Surrogate-model predictions

- rhombohedral ZrCl2(0001)/cubic KMgF3(100) interface: ML-r²SCAN+rVV10 work of separation 0.22 J/m²
- CuAu-I-type MnPt(101)/hexagonal Co(0001) interface: ML-r²SCAN+rVV10 work of separation 4.01 J/m²
- rhombohedral SrCN2(01-12)/cubic ScPdSb(110) interface: ML-r²SCAN+rVV10 work of separation 1.02 J/m²
- rhombohedral Al4C3(0001)/cubic RbF(100) interface: ML-r²SCAN+rVV10 work of separation 0.53 J/m²
- cubic CdS(100)/tetragonal Ba2CaWO6(110) interface: ML-r²SCAN+rVV10 work of separation 1.17 J/m²
- trigonal BaZnO2(10-12)/monoclinic Ga2O3(100) interface: ML-r²SCAN+rVV10 work of separation 1.13 J/m²
- hexagonal HfB2(11-20)/wolframite-type ZnWO4(110) interface: ML-r²SCAN+rVV10 (remark: this method failed a lab check: work of separation) work of separation 3.01 J/m²
- face-centered cubic Pd(111)/rhombohedral CaMgC2O6(10-11) interface: ML-r²SCAN+rVV10 (remark: this method failed a lab check: work of separation) work of separation 0.59 J/m²
- In(101) bonded to Ni2B(101): ML-r²SCAN+rVV10 (remark: this method has passed no lab check, and failed one on pairs that react) work of separation 2.67 J/m²
- orthorhombic NiSi(001)/cubic TiIr3(110) interface: ML-r²SCAN+rVV10 work of separation 4.92 J/m²
- tetragonal Ta2Ni(110)/cubic PbSe(111) interface: ML-r²SCAN+rVV10 (remark: this method failed a lab check: work of separation) work of separation 2.98 J/m²
- Sr(111) on VC(110) (rock salt structure): ML-r²SCAN+rVV10 (remark: this method has passed no lab check, and failed one on pairs that react) work of separation 2.63 J/m²
- tetragonal Ag4SiO4(101)/hexagonal BN(0001) interface: ML-r²SCAN+rVV10 work of separation 0.51 J/m²
- orthorhombic SrSn(010)/orthorhombic NiGe(001) interface: ML-r²SCAN+rVV10 work of separation 1.55 J/m²
- CsCl-type TiTc(100)/delafossite PtCoO2(11-20) interface: ML-r²SCAN+rVV10 work of separation 3.95 J/m²
- Cu3Au(111) bonded to Ta-terminated Ta2AlC(0001): ML-r²SCAN+rVV10 (remark: this method has passed no lab check, and failed one on pairs that react) work of separation 4.14 J/m²
- tetragonal Ir3Si(110)/orthorhombic Ca2Ge(001) interface: ML-r²SCAN+rVV10 (remark: this method failed a lab check: work of separation) work of separation 3.03 J/m²
- cubic YMg(100)/orthorhombic BaZnF4(110) interface: ML-r²SCAN+rVV10 (remark: this method failed a lab check: work of separation) work of separation 2.35 J/m²
- C15 PrPt2(100)/CsCl-type TiTc(111) interface: ML-r²SCAN+rVV10 work of separation 4.04 J/m²
- P42/mmc PtS(101) on Pnma Sr3SiO(001): ML-r²SCAN+rVV10 work of separation 1.87 J/m²
- cubic TiW(111) [bcc (111)]/A15 Cr3Si(100) interface: ML-r²SCAN+rVV10 work of separation 4.55 J/m²
- P2/c InTaO4(010) on P42/nmc HfO2(001): ML-r²SCAN+rVV10 work of separation 2.68 J/m²
- Cmcm TaB(001) on P42/nmc HgI2(001): ML-r²SCAN+rVV10 (remark: this method failed a lab check: work of separation) work of separation 1.49 J/m²
- hexagonal YSi2(10-10)/rutile-type RuO2(110) interface: ML-r²SCAN+rVV10 work of separation 3.06 J/m²